Surrogate-model predictions for real and hypothetical materials

When RuAl (110) on an OsB2 (110) (ruthenium diboride type) substrate is calculated with ML-r2SCAN+rVV10 (remark: this method failed a lab check), the W_sep is 4.29 J/m².
We ran ML-r2SCAN+rVV10, averaged at 300 K on Bi2GeSb2TiO12 (Cmm2, No. 35) and found that its mean hole effective mass mh* is 1.18 mₑ.
When antisite protactinium on the lithium sublattice in Na2LiPaS4 (P2/m, No. 10) is calculated with ML-r2SCAN with HSE06 band edges (remark: further charges may be stable), the transition level ε(0/+) measured from the VBM is 2.46 eV.
We ran ML-r2SCAN+rVV10 on monoclinic zinc diarsenide (temperature: 300) and found that its direction-averaged phonon thermal conductivity of the isotopically pure crystal at 300 K from the Boltzmann transport equation with r2SCAN is 11.2 W/mK.
When CaMnHf2Se6 (Cmc2_1, No. 36) (300 K) is calculated with ML-r2SCAN+rVV10, the phonon thermal conductivity of the isotopically pure crystal is 1.38 W/mK.
We ran ML-r2SCAN+rVV10 on amorphous Si45B37Ba10Ti8 oxide (remark: a learned potential made the glass) and found that its volumetric mass density is 2.65 g cm⁻³.
We ran ML-HSE06 hybrid DFT on LaAg(TiO3)2 (C2/c) and found that its ε_inf is 3.82.
We ran ML-r2SCAN meta-GGA on YCuZnIn (F-43m) and found that its modulus of rigidity (G) is 39.8 GPa.
We ran ML-r2SCAN meta-GGA on a (20-21)-oriented ZrBeTe4 surface (P-62m, No. 189) and found that its surface formation energy is 0.16 J/m².
We ran an ML model of a dielectric-dependent hybrid + SOC on β-AlIn0.25Ga0.75O3/β-In2O3 on β-Ga2O3(001) (remark: this method failed a lab check) and found that its valence band offset Ev(first layer) − Ev(second layer) is -0.56 eV.
When amorphous niobium phosphorus yttrium oxide (Nb0.72P0.18Y0.1O2.4) is calculated with ML-r2SCAN+rVV10 (remark: a learned potential made the glass), the ΔEf is -2.87 eV per atom.
When the PdTe2–single-layer PtSe2 interface is calculated with ML-r2SCAN+rVV10, the work of adhesion W_adh for rigid separation is 0.31 J/m².
We ran ML-r2SCAN meta-GGA on LiAgAl2TiSi3O12 (P21) and found that its direction-averaged phonon thermal conductivity of the isotopically pure crystal at 300 K from the Boltzmann transport equation with r2SCAN is 1.88 W/mK.
We ran ML-r2SCAN+rVV10 with HSE06 band edges on Ir (001) on an YVO4 (110) (zircon type) substrate and found that its Schottky barrier to the conduction band is 0.75 eV.
When RbNiSnNbO6 (P6_3mc, No. 186) is calculated with ML-r2SCAN meta-GGA, the direction-averaged phonon thermal conductivity of the isotopically pure crystal at 300 K from the Boltzmann transport equation with r2SCAN is 3.6 W/mK.
When the AlAs1−xPx (x = 0.3125)/InxAl1−xP (x = 0.375) heterojunction grown on GaP(001) is calculated with ML-HSE06 + SOC (remark: this method failed a lab check), the valence band offset Ev(first layer) − Ev(second layer) is 0.15 eV.
We ran ML-HSE06 hybrid DFT on Ba3As2O6 (P-1, No. 2) and found that its ΔEf is -2.29 eV per atom.
When the Be5Au/AlGaN2 (000-1) interface is calculated with ML-r2SCAN with HSE06 band edges (remark: this method failed a lab check), the Schottky barrier to the conduction band is 1.77 eV.
We ran ML-r2SCAN meta-GGA on W7Cr24Fe (Fm-3m, No. 225) and found that its modulus of rigidity (G) is 131 GPa.
When a neutral gadolinium monovacancy in La3GdO7 (P-1, No. 2) (Gd-rich) is calculated with ML-r2SCAN meta-GGA, the energy of formation is 12.94 eV.
When MgFe2TeSe2 (I4mm, No. 107) (carriers: both) is calculated with ML-HSE06 with spin-orbit coupling where it matters, averaged at 300 K, over all directions, the average hole effective mass (HSE06) is 1.91 mₑ.
We ran ML-r2SCAN meta-GGA on Pd5Al2Ge (Pbam) and found that its plasma frequency ωp is 4.20 eV.
We ran an ML model of a dielectric-dependent hybrid + SOC on YInO3/PbTiO3 on SrSn0.25Ti0.75O3(001) (remark: this method failed a lab check) and found that its conduction band offset Ec(second layer) − Ec(first layer) is -1.58 eV.
When a (010)-oriented FeAlO3 surface (Pnma, No. 62) (from the bulk band edges) is calculated with ML-r2SCAN meta-GGA, the VBM depth below vacuum is 6.76 eV.